Surrogate-model predictions

antiferrodistortive SrTiO3, K on Ti's site next to Mn on Ti's site by ML-predicted HSE06 (remark: shallow levels aren't counted) => transition level below conduction band (0/-1) 2.44 eV
zinc-blende SiGe (space group F-43m), P on Si's site next to interstitial N, an ordered alloy by ML-predicted HSE06 (remark: shallow levels aren't counted) => transition level below conduction band (+1/0) 1.01 eV
B1 magnesia, In-on-Mg substitution paired with an O monovacancy (In_Mg–V_O) by ML-HSE06 (remark: shallow levels aren't counted) => transition level below conduction band (+1/0) 0.79 eV
h-boron nitride (space group P63/mmc, hexagonal), Be-on-B substitution paired with a Ge-on-B substitution (Be_B–Ge_B) by ML-estimated HSE06 (remark: shallow levels aren't counted) => transition level below conduction band (+1/0) 5.49 eV